Estimates for ideal, clean interfaces

NbAs(001) (I41md)/SiO2(100) (P41212) junction | surrogate r2SCAN+rVV10 (remark: this method failed a lab check: work of separation) | work of separation 3.26 J/m²
Hf(10-10) (P63/mmc)/YSb(100) (Fm-3m) junction | surrogate r2SCAN+rVV10 | work of separation 2.05 J/m²
Pb(100) (Fm-3m)/Na(110) (Im-3m) junction | surrogate r2SCAN+rVV10 | work of separation 0.91 J/m²
ScB2(11-20) (P6/mmm)/Ag2ZnSnS4(103) (I-42m) junction | surrogate r2SCAN+rVV10 (remark: this method failed a lab check: work of separation) | work of separation 2.45 J/m²
Ge4As2Te7(0001) (R-3m)/XeF2(101) (I4/mmm) junction | surrogate r2SCAN+rVV10 | work of separation 0.22 J/m²
Zr3AlN(021) (Cmcm)/Hf3Te2(001) (I4/mmm) junction | surrogate r2SCAN+rVV10 | work of separation 1.45 J/m²
LaRh2(110) (Fd-3m)/Y3TaO7(100) (C2221) junction | surrogate r2SCAN+rVV10 (remark: this method failed a lab check: work of separation) | work of separation 2.38 J/m²
Al3Sc(111) on MoSi2(101) (molybdenum disilicide structure) | surrogate r2SCAN+rVV10 (remark: this method has passed no lab check, and failed one on pairs that react) | work of separation 2.76 J/m²